Learned estimates of DFT results for materials that may not exist (not simulated directly).

[ML-DFT (r2SCAN)] RaGe [Cmcm, #63], neutral vacant germanium site, Ge-rich chemical potentials: ΔEf = 1.7 eV
[ML-r2SCAN+rVV10] chalcopyrite CdSiSb₂, neutral vacant antimony site, Sb-rich chemical potentials: ΔEf = 2.0 eV
[ML-DFT (r2SCAN)] Ti₅O [C2/c, #15], neutral vacant oxygen site, O-rich chemical potentials: ΔEf = 6.2 eV
[ML-DFT (r2SCAN)] Na4N5 [I4/m], neutral N vacancy, N-rich: ΔEf = 0.8 eV